Estimates for ideal, clean interfaces

Within surrogate r2SCAN+rVV10, a film of rhombohedral PdCoO2(01-12) on cubic titanium nickel tin (110) (remark: this method failed a lab check: work of separation) is found to have a work of separation of 3.37 J/m².
a film of orthorhombic YGe3(010) on trigonal nickel ditelluride (0001) was studied in surrogate r2SCAN+rVV10, where its work of separation equals 1.79 J/m².
Within surrogate r2SCAN+rVV10, a film of trigonal platinum disulfide (0001) on monoclinic gallium(III) sulfide (010) is found to have a work of separation of 0.21 J/m².
a film of tetragonal iron trigallide (111) on cubic indium arsenide (111)A was studied in surrogate r2SCAN+rVV10, where its work of separation equals 1.73 J/m².
a film of hexagonal scandium diboride (0001) on α-Th(111) was studied in surrogate r2SCAN+rVV10, where its work of separation equals 4.82 J/m².
Within surrogate r2SCAN+rVV10, P63/mmc Re(0001) on P63/mcm Zr5Al3C(0001) is found to have a work of separation of 4.4 J/m².
the Ta-terminated tantalum nitride (0001) (ε-TaN type)/aluminum(111) interface was studied in surrogate r2SCAN+rVV10 (remark: this method has passed no lab check, and failed one on pairs that react), where its work of separation equals 4.52 J/m².
P63/mmc MnSb(10-11) on Pbam Pb3O4(100) was studied in surrogate r2SCAN+rVV10 (remark: this method failed a lab check: work of separation), where its work of separation equals 1.63 J/m².
the Ti-terminated 211 MAX-structured Ti2AlN(0001)/CuAu(101) interface was studied in surrogate r2SCAN+rVV10 (remark: this method has passed no lab check, and failed one on pairs that react), where its work of separation equals 4.33 J/m².
Within surrogate r2SCAN+rVV10, a film of face-centered cubic silver(110) on tetragonal dimolybdenum nitride (001) is found to have a work of separation of 2.2 J/m².
a film of cubic LaPt2(100) on cubic zinc sulfide (110) was studied in surrogate r2SCAN+rVV10 (remark: this method failed a lab check: work of separation), where its work of separation equals 1.62 J/m².
a film of cubic PtAl(111) on cubic lithium sulfide (111) was studied in surrogate r2SCAN+rVV10 (remark: this method failed a lab check: work of separation), where its work of separation equals 1.31 J/m².